Estimates for ideal, clean interfaces

MnPd (101) (P4/mmm) grown on praseodymium (0001) (P6$_3$/mmc) by ML-predicted r2SCAN+rVV10 → work of separation per unit area 2.72 J/m^2
tantalum nitride (10-11) (P-62m) grown on HoTl (110) (Pm-3m) by ML-predicted r2SCAN+rVV10 → work of separation per unit area 2.63 J/m^2
Ta$_6$S (001) (C2/c) grown on strontium nitride iodide (0001) (R-3m) by ML-predicted r2SCAN+rVV10 (remark: this method failed a lab check: work of separation) → work of separation per unit area 0.6 J/m^2
chromium (110) (Im-3m) grown on indium monotelluride (111) (Fm-3m) by ML-predicted r2SCAN+rVV10 → work of separation per unit area 2.02 J/m^2
pentatitanium trisilicide (10-11) (P6$_3$/mcm) grown on LaCu$_2$ (10-10) (P6/mmm) by ML-predicted r2SCAN+rVV10 → work of separation per unit area 3.43 J/m^2
potassium (110) (Im-3m) grown on zinc sulfide (110) (F-43m) by ML-predicted r2SCAN+rVV10 (remark: this method failed a lab check: work of separation) → work of separation per unit area 0.51 J/m^2
niobium (100) (Im-3m) grown on boron arsenide (100) (F-43m) by ML-predicted r2SCAN+rVV10 (remark: this method failed a lab check: work of separation) → work of separation per unit area 4.31 J/m^2
lanthanum tristannide (110) (Pm-3m) grown on VRh$_3$ (110) (Pm-3m) by ML-predicted r2SCAN+rVV10 → work of separation per unit area 3.51 J/m^2
TaRu (101) (P4/mmm) grown on Ta$_3$S$_2$ (010) (Aem2) by ML-predicted r2SCAN+rVV10 → work of separation per unit area 2.03 J/m^2
P-43m Cu3NbS4(100) on I4/mmm Ca4Bi2O(001) by ML-predicted r2SCAN+rVV10 → work of separation per unit area 0.9 J/m^2
P4/nmm HfSiS(001) on P63/mmc Ti2AlN(0001) by ML-predicted r2SCAN+rVV10 → work of separation per unit area 3.04 J/m^2
iron palladium (101) (P4/mmm) grown on Cu$_2$CdSnTe$_4$ (103) (I-42m) by ML-predicted r2SCAN+rVV10 (remark: this method failed a lab check: work of separation) → work of separation per unit area 1.78 J/m^2